Estimated by a model fitted to DFT

P63mc InN(11-20) on Pnnm RuP2(101) / ML-r2SCAN+rVV10 / interface separation energy: 2.92 J m⁻²
Pnnm CuSe2(001) on Cmcm BaZnOS(110) / ML-r2SCAN+rVV10 (remark: this method failed a lab check: work of separation) / interface separation energy: 0.74 J m⁻²